Machine-learning estimates (not calculations).

crystal	space group	system	theory	unrelaxed formation energy [eV]
CaNi2N2	I4/mmm	neutral N vacancy, N-rich	ML-DFT (r2SCAN)	1.59
BiAsS3	Pna2_1	neutral sulfur vacancy, S-rich	ML-DFT (r2SCAN)	1.73
ZnRa3Sb2O9	P6_3/mmc	neutral zinc vacancy, Zn-rich	ML-DFT (r2SCAN)	7.5
Nb2RhAs	P63/mmc	neutral Rh vacancy, Rh-rich	ML-DFT (r2SCAN)	2.38